Machine-learned estimates follow: all values approximate what the named method would give, and none is a calculation or measurement. Some random noise has been added.

Entry for a defect pair in Al2O3 (R-3c) with the Sc interstitial next to one F atom in an interstitial position: surrogate HSE06 neutral complex binding energy = 6.4 eV.
The table lists the surrogate HSE06 defect-pair binding energy for a complex of Mn at an interstitial site and a single C atom replacing O at nearest-neighbour separation in ZnO (P63mc) (remark: all defects neutral) as 4.2 eV.
If surrogate HSE06 is used for the Ni interstitial and a single Bi atom replacing O side by side in HfSiO4 (I41/amd) (remark: all defects neutral), the resulting binding energy is 4.5 eV.
With the surrogate HSE06 functional, the binding energy (drop in energy from two distant neutral defects to one neutral pair) for the first-neighbour pair formed by Pd at an interstitial site and a single Ta atom replacing Hf in HfZrO4 (Pc) works out to about 0.5 eV.
Surrogate HSE06 | the Ru interstitial adjacent to the C_i defect in bulk hexagonal BN | binding energy (energy released when two neutral defects form a neutral pair) | about 4.2 eV
[surrogate HSE06] The binding energy (drop in energy from two distant neutral defects to one neutral pair) for the nearest-neighbour configuration of a single Cu interstitial and interstitial Ti in AlAs is 0.8 eV.
The short answer is that the surrogate HSE06 pair dissociation energy (energy needed to split the neutral pair into isolated neutral defects) for Br substituting for N directly beside one N atom in an interstitial position in Si3N4 (P63/m) is 6.5 eV.
